Learned estimates of DFT results for materials that may not exist (not first-principles results).

Calculations on CoV4O12 (space group P-1) with ML-r²SCAN+U yield a distance to the next valence band of its spin of 0.067 eV.
Calculations on orthorhombic CrScO2Cl2 (space group Pmm2, #25) with ML-r²SCAN+U+rVV10 yield a distance to the next valence band of its spin of 0.231 eV.
With ML-r²SCAN+U, we obtain for orthorhombic Ta4FeZnO12 (space group Cmmm, #65) a distance to the next valence band of its spin of 1.130 eV.
With ML-r²SCAN+U, we obtain for triclinic Ni3Ca2SrO6 (space group P-1, #2) a distance to the next valence band of its spin of 0.043 eV.
With ML-DFT-r2SCAN, we obtain for monoclinic MnBiSe2Br (space group C2/m, #12) a distance to the next valence band of its spin of 0.071 eV.
With ML-r²SCAN+U, we obtain for orthorhombic Cu3Ba2O5 (space group Pnna, #52) a distance to the next valence band of its spin of 0.004 eV.
With ML-DFT-r2SCAN, we obtain for Gd8IO8F7 (space group P-43n) a distance to the next valence band of its spin of 0.004 eV.
Calculations on triclinic TcCuO4I (space group P-1, #2) with ML-DFT-r2SCAN yield a distance to the next valence band of its spin of 0.037 eV.